Surrogate-model predictions

4H-SiC, V_C-Co_i pair
functional: ML-HSE06
binding energy associated with v_C(+1) + Co_i(+1) → v_C–Co_i(+2): 1.33 eV

bulk 2H-MoS2, Li at an interstitial site adjacent to Be at an interstitial site
functional: ML-estimated HSE06
binding energy (positive if they attract) (Fermi level at the conduction band's bottom): 0.28 eV

zinc-blende GaAs, substitutional lanthanum on the gallium sublattice beside gallium in place of one arsenic atom
functional: surrogate HSE06
neutral-state association energy: 0.45 eV

zinc-blende CdTe, I_Te substitutional defect with In on the Cd sublattice as its nearest neighbour
functional: ML-HSE06
binding energy of the neutral pair: -0.05 eV

zinc-blende InP in F-43m, nearest-neighbor pair of Ta on the In site and Nb in place of one In atom
functional: ML-predicted HSE06
complex binding energy, Nb_In(0) + Ta_In(0) → Nb_In–Ta_In(0): 0.27 eV

rutile TiO2 in P42/mnm, one Sr atom in place of a host Ti atom immediately neighbouring a vacancy left by a missing Ti atom
functional: ML-estimated HSE06
complex binding energy for total charge -6: -0.14 eV

cubic In2O3, Y substituting for In as a nearest neighbour of F occupying one O site
functional: ML-HSE06
charge-conserving binding energy for F_O(+1) + Y_In(0) → F_O–Y_In(+1): 0.1 eV

wurtzite AlN in P63mc, Ca on the Al sublattice paired with As occupying one N site at nearest-neighbour distance
functional: ML-estimated HSE06
association energy for As_N(+2) + Ca_Al(0) → As_N–Ca_Al(+2): 1.99 eV

alpha-SnO, complex of gallium replacing a tin atom and titanium substituting for tin
functional: estimated HSE06
binding energy in the neutral charge state: 0 eV

germanium, Sn at a site normally held by Ge and one Zn atom in place of a host Ge atom on neighbouring sites
functional: ML-predicted HSE06
binding energy of the neutral pair: 0.1 eV

wurtzite GaN, nearest-neighbor pair of Hf on the Ga site and a Be atom occupying a Ga site
functional: ML-predicted HSE06
binding energy (positive if they attract) (between neutral defects): 3.38 eV

rock-salt MgO, C on Mg's site next to interstitial Li
functional: ML-predicted HSE06
binding energy (positive if they attract) (C_Mg(-3) + Li_i(+1) + 2 e⁻ → C_Mg–Li_i(-4)): 3.15 eV

diamond, vacant C site paired with a Mn interstitial
functional: ML-estimated HSE06
equilibrium binding energy at mid-gap: 7.51 eV

hexagonal La2O3, Be on La's site next to Mo on La's site
functional: ML-predicted HSE06
association energy for Be_La(-1) + Mo_La(-3) → Be_La–Mo_La(-4): 0.2 eV

β-Ga2O3, copper atom at an interstitial site beside sulfur at an oxygen site
functional: ML-estimated HSE06
complex binding energy with E_F at mid-gap: 0.34 eV

monoclinic HfO2, Te_O-Y_Hf complex
functional: surrogate HSE06
binding energy (Fermi level at the conduction band's bottom): 0.16 eV

wurtzite ZnO, interstitial Mn immediately neighbouring interstitial Mn
functional: ML-predicted HSE06
binding energy (positive if they attract) (Mn_i(0) + Mn_i(+1) → Mn_i–Mn_i(+1)): 0.94 eV

Si-I, Sb_Si-Co_i pair
functional: estimated HSE06
binding energy of the neutral pair: 0.06 eV

β-Si3N4, Ge on the Si site next to a Te atom occupying a N site
functional: surrogate HSE06
fixed-charge binding energy for Ge_Si(-2) + Te_N(-1) → Ge_Si–Te_N(-3): 0.47 eV

hafnon, HfSiO4, Ba on Hf's site next to Ta on Si's site
functional: estimated HSE06
energy released by the reaction Ba_Hf(-2) + Ta_Si(0) → Ba_Hf–Ta_Si(-2): 0.34 eV

h-BN in P63/mmc, complex formed by interstitial vanadium and interstitial Mn
functional: ML-predicted HSE06
binding energy (positive if they attract) (Mn_i(0) + vanadium_i(+1) → Mn_i–vanadium_i(+1)): 1.73 eV

CuAu-I ordered InGaAs2, complex of C at a site normally held by As and C occupying one As site at nearest-neighbour separation, an ordered alloy
functional: surrogate HSE06
E_B (neutral): -0.48 eV

2H-WS2, Al substituting for W in the first coordination shell of the Li-on-W substitution
functional: ML-HSE06
charge-conserving binding energy for Al_W(-2) + Li_W(-1) → Al_W–Li_W(-3): 0.1 eV

α-quartz SiO2, Cu on Si's site next to Cu on Si's site
functional: estimated HSE06
binding energy (positive if they attract) (Cu_Si(-3) + Cu_Si(-3) → Cu_Si–Cu_Si(-6)): -3.14 eV